Machine-learning estimates for materials that may not exist:

ML-r2SCAN+rVV10 run on Ca₂Sc₄As₃O₂ (Cm, #8) finished: shear elastic modulus = 54 GPa
ML-r2SCAN+rVV10 with HSE06 band edges run on Cs₂O(101̄4) (R3̄m)/ZnAl₂O₄(110) (Fd3̄m) stack finished: E_v(film) - E_v(substrate) = 3.40 eV
ML-HSE06 + SOC run on InₓGa₁₋ₓN (x = 0.25)/AlₓGa₁₋ₓN (x = 0.125) interface, (0001) orientation, at the in-plane lattice constant of GaN (remark: this method failed a lab check) finished: E_c(second layer) - E_c(first layer) = 0.82 eV
an ML model of the study of adsorption in HSE06+D4 (starting from r2SCAN+rVV10's structures) run on Y₃AgGeS₇ (P6₃, #173), (101̄0)-oriented surface finished: adsorption energy ΔE_O calculated with HSE06+D4 = 0.87 eV
ML-r2SCAN+rVV10 run on ordered Cs₀.₅K₀.₅I (R3̄m, #166), calculated at 300 K finished: lattice contribution to thermal conductivity in the isotopically pure limit = 0.76 W m-1 K-1
ML-DD-RSH-CAM run on Ga₂(SeO₃)₂(SeO₄) (P2₁/c, #14), Se vacancy (VSe) (remark: further charges may be stable) finished: (-1/0) charge transition level above the VBM = 4.26 eV
ML-r2SCAN+rVV10 run on TaMnFe₂RuSn (Cmc2₁, #36), (130)-oriented surface finished: E_vac − E_F = 4.23 eV
ML-r²SCAN run on Gd2Cu2As3O (P4/nmm) finished: predicted energy band gap = 0.00 eV
ML-r²SCAN run on BaLaY₄Ga₄ (Pc, #7) finished: predicted energy band gap = 0.00 eV
ML-DD-RSH-CAM run on Cu2Ga2Te3S (C2), Mg on Ga's site (remark: further charges may be stable) finished: (-1/0) charge transition level above the VBM = 0.03 eV
ML-HSE run on RaIn₂P₂ (P6₃/mmc, #194), In vacancy (VIn) (remark: further charges may be stable) finished: (0/+1) charge transition level above the VBM = 0.13 eV
ML-r²SCAN run on LiBaP3O9·3H2O (P-1) finished: predicted energy band gap = 6.26 eV
ML-r²SCAN run on Y₂Co₂Cu (C2/c, #15) finished: B_0 = 85 GPa
ML-r²SCAN run on La2MgPt3Si4 (P-4m2) finished: Drude plasma frequency = 4.41 eV
ML-r2SCAN+rVV10 run on film of TiAl(101) on tungsten carbide-type MoC(101̄0) (remark: this method failed a lab check) finished: work of separation = 5.03 J m⁻²
ML-r2SCAN+rVV10 run on KMn₄As₃ (P4/mmm, #123) finished: ΔH_f = -0.53 eV per atom